Formula	Symmetry	Case	Functional	Remark	Result
Ga3Zn5	C2/m	(10-1) slab	ML-r2SCAN meta-GGA	-	electron work function 4.22 eV
HfS2 (0001) grown on RuP2 (001)	-	-	ML-r2SCAN+rVV10 with HSE06 band edges	-	ΔEv (film relative to the substrate) -0.84 eV
amorphous Si29Sb24Te32S15	-	-	ML-r2SCAN+D3	a learned potential made the glass	formation energy per atom -0.06 eV per atom
ScNd2Ge2	P4/mbm	-	ML-r2SCAN meta-GGA	-	compression modulus 75 GPa
SnPd3Ca3	P2/m	(114) slab	ML-RPBE	-	RPBE ΔE_ads(*O) -1.02 eV
HfGe3O8	P2/c	H at an interstitial site (H_{i})	an ML model of the study of a defect (r2SCAN, against HSE06's band edges)	further charges may be stable	E_form (mid-gap Fermi level, growth conditions favoring the defect) 0.21 eV
TaLi3S4	Pmn21	-	ML-HSE06 hybrid DFT	-	high-frequency dielectric constant 3.81
hexagonal MoS2 (0001) on top of GaSb (110)	-	-	ML-r2SCAN+rVV10	this method failed a lab check	work of separation W_sep 0.23 J m-2